Estimates, from a fitted model

The material of interest, the Mn-Ni-Sn compound Mn$_6$Ni$_{16}$Sn$_7$, has an ML-estimated Youngs modulus of 141 GPa.

Short answer: ML-estimated fundamental band gap of Na$_2$Si$_2$Hg$_3$Te$_8$ is 1.1 eV.

The ML-estimated thermal conductivity κ associated with ZrSrTeO$_5$ is 1.18 W/(m K).

In barium nickel arsenide (Ba$_2$Ni$_{12}$As$_7$), ML-estimated bulk modulus B is 112 GPa.

The ML-estimated C_11 characteristic of the Al-Fe-Co-W compound Al$_{0.8}$Fe$_{0.15}$Co$_{6.17}$W$_{0.88}$ [No. 221] is 260 GPa.

Likewise, TiNi2Ge possesses an ML-estimated enthalpy of formation of -0.51 eV/at..

ML-estimated band-gap energy of LaHg$_4$As$_{1.49}$Br$_{4.51}$ at 300 K: 2.11 eV

The ML-estimated compression modulus characteristic of cerium lanthanum oxide (Ce$_{0.74}$La$_{0.26}$O$_{1.9}$) [No. 225] is 173 GPa.

The room-temperature ML-estimated lattice constant a of Ba3NiOs2O9 (P63/mmc) is 5.86 Å.

<!-- GePd3 ML-estimated phononic thermal conductivity: 2.44 W/(m K) -->

Here, Si2Sn6P4Se3O17 has an ML-estimated lattice contribution to the thermal conductivity of 1.88 W/(m K).

Recall that the ML-estimated tensile modulus of HfC$_{0.7736}$Ta$_{0.1934}$ (No. 225) is 433 GPa.